Output of a DFT surrogate for real and hypothetical materials (not simulated directly)

When AgIn2AsSe2 in I-4m2, #119 is calculated with ML-r2SCAN+rVV10, the isotropic average of the lattice thermal conductivity tensor at 300 K without isotopic disorder (phonon Boltzmann equation, r2SCAN meta-GGA) is 1.29 W m-1 K-1.
We ran ML-r2SCAN meta-GGA on Sc2Zr8O19 in P-4m2, #115 (at 300 kelvin) and found that its κ_lat without phonon-isotope scattering is 2.94 W m-1 K-1.
When TaS4 in C2/c, #15 (at 300 kelvin) is calculated with ML-r2SCAN+rVV10, the κ_lat without phonon-isotope scattering is 6.4 W m-1 K-1.
We ran ML-r2SCAN meta-GGA on La3RhTe3 in I4132, #214 (temperature: 300) and found that its isotropic average of the lattice thermal conductivity tensor at 300 K without isotopic disorder (phonon Boltzmann equation, r2SCAN meta-GGA) is 1.59 W m-1 K-1.
We ran ML-r2SCAN meta-GGA on HgAlIrS4 in Imma, #74 (temperature: 300) and found that its isotropic average of the lattice thermal conductivity tensor at 300 K without isotopic disorder (phonon Boltzmann equation, r2SCAN meta-GGA) is 4.5 W m-1 K-1.
When Mn2VAs3Pd2O16 in P-1, #2 (at 300 kelvin) is calculated with ML-r2SCAN+U, the κ_lat without phonon-isotope scattering is 5.0 W m-1 K-1.
We ran ML-r2SCAN+U on Ti6B9Se3O32 in Fmm2, #42 (at 300 kelvin) and found that its κ_lat without phonon-isotope scattering is 4.6 W m-1 K-1.
When K2ZrSeO6 in R-3, #148 (at 300 kelvin) is calculated with ML-r2SCAN meta-GGA, the κ_lat without phonon-isotope scattering is 6.0 W m-1 K-1.
We ran ML-r2SCAN+rVV10 on CaGa2Te4 in I-4, #82 (temperature: 300) and found that its isotropic average of the lattice thermal conductivity tensor at 300 K without isotopic disorder (phonon Boltzmann equation, r2SCAN meta-GGA) is 0.66 W m-1 K-1.
We ran ML-r2SCAN meta-GGA on CsCu2VS4 in Ama2, #40 and found that its isotropic average of the lattice thermal conductivity tensor at 300 K without isotopic disorder (phonon Boltzmann equation, r2SCAN meta-GGA) is 1.10 W m-1 K-1.
When Ba3YRhO6 in R-3c (at 300 K) is calculated with ML-r2SCAN meta-GGA, the κ_lat without phonon-isotope scattering is 5.8 W m-1 K-1.
We ran ML-r2SCAN meta-GGA on CH5PO3N2 in P-1 (at 300 K) and found that its κ_lat without phonon-isotope scattering is 2.82 W m-1 K-1.
When CsNa2NpCu3Se5 in C2/c, #15 (at 300 kelvin) is calculated with ML-r2SCAN+rVV10, the κ_lat without phonon-isotope scattering is 0.99 W m-1 K-1.
We ran ML-r2SCAN+rVV10 on MgBe3Te4 in P63mc, #186 (temperature: 300) and found that its isotropic average of the lattice thermal conductivity tensor at 300 K without isotopic disorder (phonon Boltzmann equation, r2SCAN meta-GGA) is 23.2 W m-1 K-1.
When Dy2Be7Cd8S18 in I-42d (at 300 K) is calculated with ML-r2SCAN meta-GGA, the κ_lat without phonon-isotope scattering is 2.70 W m-1 K-1.
When Gd3ScTaAlO10 in P63cm is calculated with ML-r2SCAN meta-GGA, the isotropic average of the lattice thermal conductivity tensor at 300 K without isotopic disorder (phonon Boltzmann equation, r2SCAN meta-GGA) is 5.7 W m-1 K-1.
When Ca7Mg4U4HgSe3S21 in P21/c is calculated with ML-r2SCAN meta-GGA, the isotropic average of the lattice thermal conductivity tensor at 300 K without isotopic disorder (phonon Boltzmann equation, r2SCAN meta-GGA) is 1.09 W m-1 K-1.
When Ba3Mg2Ta2O10 in C2, #5 (at 300 kelvin) is calculated with ML-r2SCAN meta-GGA, the κ_lat without phonon-isotope scattering is 4.1 W m-1 K-1.
When Cu2ZnSnO3S in P42, #77 (at 300 kelvin) is calculated with ML-r2SCAN meta-GGA, the κ_lat without phonon-isotope scattering is 3.9 W m-1 K-1.
We ran ML-r2SCAN meta-GGA on Sr4Hf3ZrO12 in P-1, #2 (at 300 kelvin) and found that its κ_lat without phonon-isotope scattering is 3.7 W m-1 K-1.
We ran ML-r2SCAN meta-GGA on TiGeO4 in Cmmm, #65 and found that its isotropic average of the lattice thermal conductivity tensor at 300 K without isotopic disorder (phonon Boltzmann equation, r2SCAN meta-GGA) is 19.0 W m-1 K-1.
When Rb4HfO4 in P21/c, #14 is calculated with ML-r2SCAN meta-GGA, the isotropic average of the lattice thermal conductivity tensor at 300 K without isotopic disorder (phonon Boltzmann equation, r2SCAN meta-GGA) is 0.77 W m-1 K-1.
When Cd2NiF6 in P42/mnm, #136 (at 300 kelvin) is calculated with ML-r2SCAN+U, the κ_lat without phonon-isotope scattering is 4.4 W m-1 K-1.
We ran ML-r2SCAN+rVV10 on Mg2InPSe2 in P1, #1 (temperature: 300) and found that its isotropic average of the lattice thermal conductivity tensor at 300 K without isotopic disorder (phonon Boltzmann equation, r2SCAN meta-GGA) is 9.8 W m-1 K-1.